Machine-learning estimates, not calculations

| Formula | Symmetry | Case | Method | Pair binding energy at total charge +1 [eV] |
|---|---|---|---|---|
| monoclinic HfO2 | P21/c | Be_Hf-Sc_Hf complex | surrogate HSE06 | 1.01 |